Calculated results with some random noise added

monoclinic HfO2, migration of the Mn interstitial, triply positive, unpaired electrons: 4; approximate r²SCAN; migration barrier in the (1 0 0) plane 2.69 eV
β-Si3N4 [P63/m], interstitial H next to interstitial O; approximate HSE06; pair binding energy (neutral defects, positive if bound) 2.89 eV
zinc-blende ZnTe, P–vacancy complex (P_Te–V_Te); approximate HSE06 (remark: the host may rearrange around P_Te–v_Te(-1); P_Te–v_Te can rearrange into a lower defect); ε(1+/1-) − E_v 1.41 eV
beta-Ga2O3, Mg–N complex (Mg_Ga–N_O); approximate HSE06; pair binding energy (Mg_Ga^1- + N_O^4+ ⇌ (Mg_Ga-N_O)^3+, positive if bound) 1.95 eV
monoclinic ZrO2, migration of the N interstitial, triply positive; approximate r²SCAN; migration barrier in the (1 0 0) plane 1.91 eV
4H-SiC [P63mc], vanadium (V, which isn't a vacancy) on Si's site next to a vacancy of Si; approximate HSE06 (remark: vanadium_Si–v_Si(+1) can rearrange into a lower defect; vanadium_Si–v_Si can rearrange into a lower defect; v_Si can rearrange into a lower defect); pair binding energy (vanadium_Si^1+ + V_Si^0 ⇌ (vanadium_Si-V_Si)^1+, positive if bound) -0.07 eV
ordered Hf0.5Zr0.5O2 [#7], Sr–Ti complex (Sr_Hf–Ti_Hf), ordered alloy structure; approximate HSE06 (remark: the host may rearrange around Sr_Hf–Ti_Hf(0)); ε(0/2-) − E_v 1.67 eV
corundum (Al2O3), O–O complex (O_i–O_i); approximate HSE06; pair binding energy (O_i^1+ + O_i^1+ ⇌ (O_i-O_i)^2+, positive if bound) 0.24 eV